- a-Hf–Ti–La–O (21.9 at.% Hf, 7.2 at.% Ti, 5.1 at.% La and 65.8 at.% O): ML-r2SCAN+rVV10 (remark: a learned potential made the glass) avg. CN of cations 6.39
- Ca3La2MgZn2Pd15 (Pm): ML-r²SCAN maximum plasma frequency 3.35 eV